A fitted model's guesses for possibly hypothetical materials (not first-principles results):

monoclinic Ra4Am2CdFeO12 in P21, No. 4 by ML-r2SCAN + spin-orbit coupling → linear spin-splitting coefficient of the conduction band 0.1202 eV Å
rhombohedral ordered Li0.5Na0.5SnCl3 in R3, No. 146 by ML-r2SCAN + spin-orbit coupling → linear spin-splitting coefficient of the conduction band 0.4482 eV Å
monoclinic CsLiBaBr4 in P21/m, No. 11 by ML-r2SCAN + spin-orbit coupling → linear spin-splitting coefficient of the conduction band 0.0000 eV Å
monoclinic ScPa2Ge2S8F5 in P21/c, No. 14 by ML-r2SCAN + spin-orbit coupling → linear spin-splitting coefficient of the conduction band 0.0000 eV Å